Machine-learning estimates, not calculations

Pm$\bar{3}$m ScPt$_{3}$(100) on a P6/mmm YSi$_{2}$(10$\bar{1}$0) substrate was studied in ML-predicted r²SCAN+rVV10, where its interface separation energy equals 5.08 J/m2. Within ML-predicted r²SCAN+rVV10, P6$_{3}$/mcm Nb$_{5}$N$_{6}$(0001) on a Fm$\bar{3}$m Au(111) substrate is found to have an interface separation energy of 2.64 J/m2. Within ML-predicted r²SCAN+rVV10, Fd$\bar{3}$m ZrMo$_{2}$(111) on an Im$\bar{3}$m Cr(111) substrate is found to have an interface separation energy of 4.49 J/m2. C2/m TaSb$_{2}$(001) on a P$\bar{6}$m2 MoP(0001) substrate was studied in ML-predicted r²SCAN+rVV10, where its interface separation energy equals 4.22 J/m2. P6$_{3}$/mmc Ti$_{2}$InN(10$\bar{1}$0) on a P6$_{3}$/mmc NbSe$_{2}$(0001) substrate was studied in ML-predicted r²SCAN+rVV10, where its interface separation energy equals 1.38 J/m2. Ibam Ti$_{6}$Ge$_{5}$(010) on a P4/mmm MnPd(110) substrate was studied in ML-predicted r²SCAN+rVV10, where its interface separation energy equals 3.06 J/m2. Within ML-predicted r²SCAN+rVV10, I4/mcm Mo5Si3(100) on P42/mnm MnF2(100) (remark: this method failed a lab check: work of separation) is found to have an interface separation energy of 1.21 J/m2. Within ML-predicted r²SCAN+rVV10, Pnma Cd$_{2}$GeAs$_{4}$(001) on a P6$_{3}$mc CdSe(11$\bar{2}$0) substrate is found to have an interface separation energy of 0.44 J/m2. C2/c Cu$_{6}$Sn$_{5}$(100) on a Pm$\bar{3}$m CuAu$_{3}$(100) substrate was studied in ML-predicted r²SCAN+rVV10, where its interface separation energy equals 2.37 J/m2. Within ML-predicted r²SCAN+rVV10, P-31c Ti3O(0001) on F-43m CdSe(111)A (remark: this method failed a lab check: work of separation) is found to have an interface separation energy of 2.49 J/m2. Fd$\bar{3}$m YIr$_{2}$(111) on an Im$\bar{3}$m W(110) substrate was studied in ML-predicted r²SCAN+rVV10, where its interface separation energy equals 4.38 J/m2. Within ML-predicted r²SCAN+rVV10, P63/mcm Sc5Ge3(0001) on P63/mmc Ta2AlC(0001) is found to have an interface separation energy of 3.76 J/m2. Within ML-predicted r²SCAN+rVV10, P6$_{3}$/m PrBr$_{3}$(10$\bar{1}$0) on a P6$_{3}$mc PbI$_{2}$(0001) substrate is found to have an interface separation energy of 0.2 J/m2. Within ML-predicted r²SCAN+rVV10, F$\bar{4}$3m AlAs(110) on a Fm$\bar{3}$m Na$_{2}$Te(110) substrate is found to have an interface separation energy of 0.54 J/m2. I$\bar{4}$2m Zr$_{3}$GeO$_{8}$(001) on a R$\bar{3}$c AlF$_{3}$(01$\bar{1}$2) substrate was studied in ML-predicted r²SCAN+rVV10, where its interface separation energy equals 1.42 J/m2. Within ML-predicted r²SCAN+rVV10, Fm-3m SrS(100) on F-43m AgI(100) is found to have an interface separation energy of 0.52 J/m2. Pm$\bar{3}$n V$_{3}$Sb(100) on a Fm$\bar{3}$m Pd(111) substrate was studied in ML-predicted r²SCAN+rVV10, where its interface separation energy equals 4.22 J/m2. R$\bar{3}$m Ba$_{3}$As$_{2}$O$_{8}$(01$\bar{1}$2) on a P2/c MgWO$_{4}$(010) substrate was studied in ML-predicted r²SCAN+rVV10, where its interface separation energy equals 0.69 J/m2. Within ML-predicted r²SCAN+rVV10, P$\bar{4}$2$_{1}$m BaS$_{3}$(100) on a Pnma MoO$_{3}$(100) substrate is found to have an interface separation energy of 0.38 J/m2. Within ML-predicted r²SCAN+rVV10, Pm$\bar{3}$m RbAu(100) on a P$\bar{4}$m2 InGaP$_{2}$(100) [zincblende (110)] substrate is found to have an interface separation energy of 1.05 J/m2. I$\bar{4}$2d CuBS$_{2}$(101) on a P4$_{2}$/nmc ZrO$_{2}$(100) substrate was studied in ML-predicted r²SCAN+rVV10, where its interface separation energy equals 1.11 J/m2. F$\bar{4}$3m NbRuSb(110) on a P6$_{3}$/mmc MoTe$_{2}$(0001) substrate was studied in ML-predicted r²SCAN+rVV10, where its interface separation energy equals 0.92 J/m2. Within ML-predicted r²SCAN+rVV10, Pm$\bar{3}$m SmRh(111) on a Fm$\bar{3}$m Mg$_{2}$Sn(111) substrate (remark: this method failed a lab check: work of separation) is found to have an interface separation energy of 2.43 J/m2. Within ML-predicted r²SCAN+rVV10, Cmc2$_{1}$ WP$_{2}$(010) on a Pnma CoB(001) substrate is found to have an interface separation energy of 3.85 J/m2.